Crystal & Symmetry & Case & Functional & Remark & Result \\
\hline
Zr & P63/mmc & dilute Pd impurity & ML-r2SCAN & - & heat of solution from its element -0.47 eV \\
Fm-3m BaF2(111) on I-42m Cu2ZnGeSe4(001) & - & - & ML-r²SCAN+rVV10 with HSE06 band edges & - & valence offset (film less substrate) -4.73 eV \\
PtGa2 on an AlP(110) substrate & - & - & ML-r²SCAN with HSE06 band edges & this method failed a lab check & electron barrier 0.93 eV \\
Rb3DyV2O8 & R3c & - & ML-r2SCAN & - & shear modulus 24.8 GPa \\